Properties predicted by machine learning for real and hypothetical materials (not first-principles results):

1. RbKMg3O4 (Cm, no. 8): ML-r2SCAN shifted to the HSE06 gap optical absorption edge at 10 μm⁻¹ (direct transitions only) 5.60 eV